Estimates, from a fitted model

Columns: ML-estimated bulk modulus [gigapascals]; ML-estimated melting point T_m [K]; ML-estimated coefficient of thermal expansion [10⁻⁶/K]; ML-estimated Debye temperature [K]; ML-estimated mean atomic volume [Å³/atom]
Y0.1Sr0.9SiPd, 80 1500 12.6 260 22.5
CrSCl, 20.0 1100 17.9 300 20.0
CoTl5Nd, 61 970 19.4 160 24.3
CeAu0.97Sn0.2Sb1.8, 69 1400 15.4 200 25.6
Be3Fe2Ge6O18, 132 1500 3.4 530 11.81
Ni7HoCe, 137 1500 11.3 320 14.14
TaY, 85 2000 7.5 220 24.2
V2Te9, 30.7 870 15.6 140 29.2
BiCeO3, 88 1800 12.4 290 15.99
Sb3.69As0.31, 41.1 780 13.2 210 29.6
SnGeTe3, 28.3 790 13.8 150 31.0
Au0.6Pd0.4Te2, 49.7 930 13.4 180 26.2
SrW2P3O13, 82 1300 8.3 410 13.42
BI3O9, 30.3 650 26.1 250 14.27
FeEu2H6, 50.1 1100 16.7 360 11.12
Mo4Mn, 243 2200 7.2 420 14.91
HReO4, 18.9 510 35.6 220 13.43
MoN0.9212O0.0588, 333 2100 7.7 610 10.23
Rb2Cd3P4O14, 54 1300 12.5 350 14.28
PtNb3Li2 (P6_3/mmc), 140 1500 11.1 290 16.03
ReFeCd2Se6, 52 1100 10.9 200 23.3
diholmium triselenide (Ho2Se3) (R-3m), 52 2000 9.8 220 27.7
Al3BC4Se, 127 1800 7.1 610 12.61
Al4La0.1Bi1.9O9, 120 1700 8.5 490 11.80